Surrogate-model predictions

ML-estimated r²SCAN+rVV10 run on Pnma NiSi(011) on C2/m GaTe(20-1) (remark: this method failed a lab check: work of separation) finished: work of separation = 0.4 J/m^2
ML-estimated r²SCAN+rVV10 run on Mo₅Si₃(100)/PdGa(100) junction finished: work of separation = 3.54 J/m^2
ML-estimated r²SCAN+rVV10 run on LaSn₃(111)/Mo₃Si(111) junction finished: work of separation = 2.95 J/m^2
ML-estimated r²SCAN+rVV10 run on Pd₂Si(11-21)/Ta₅Si₃(101) junction finished: work of separation = 3.82 J/m^2